Predictions of a model fitted to DFT.

Formula; Space group; Case; Theory; Result
trigonal MgY6Si2S14; P3, #143; (11-20) facet; ML-RPBE; adsorption energy of atomic sulfur at the GGA-RPBE level -0.24 eV
hexagonal AlTaTi2C2; P6_3/mmc, #194; (20-21) facet; ML-RPBE; adsorption energy of atomic hydrogen at the GGA-RPBE level -0.87 eV
orthorhombic PaSc2Na2S6; P2_12_12, #18; (001) facet; ML-r²SCAN; r²SCAN adsorption energy of H 0.27 eV
monoclinic N4H16P2O7; C2/c, #15; (10-1) facet; an ML model of the study of adsorption in HSE06 (starting from r²SCAN's structures); OH adsorption energy (HSE06) 1.92 eV
hexagonal Sn3Zr5O; P6_3/mcm, #193; (11-22) facet; ML-r²SCAN; r²SCAN adsorption energy of F -2.83 eV
orthorhombic Sr2Pd2Co; Ibam, #72; (010) facet; ML-r²SCAN; ΔE_CO* (r2SCAN) -1.36 eV
orthorhombic Ga3Ca3Ge2; Cmcm, #63; (061) facet; ML-r²SCAN; r²SCAN adsorption energy of H -0.39 eV
orthorhombic CuTh2Te; Cmcm, #63; (041) facet; an ML model of the study of adsorption in HSE06+D4 (starting from r²SCAN's structures); adsorption energy ΔE_H calculated with HSE06+D4 -0.94 eV
cubic AgPd12La4; Im-3m, #229; (211) facet; ML-RPBE; adsorption energy of atomic chlorine at the GGA-RPBE level -1.90 eV
cubic SnAuTe; P2_13, #198; (100) facet; ML-r²SCAN; ΔE_H2O* (r2SCAN) -0.45 eV
tetragonal Ti4AlB3Se4; P-42m, #111; (001) facet; an ML model of the study of adsorption in HSE06 (starting from r²SCAN's structures); chlorine adsorption energy calculated with the HSE06 hybrid functional 0.70 eV
tetragonal Ta2TiO3; P4/mmm, #123; (001) facet; ML-RPBE; adsorption energy of atomic oxygen at the GGA-RPBE level -1.67 eV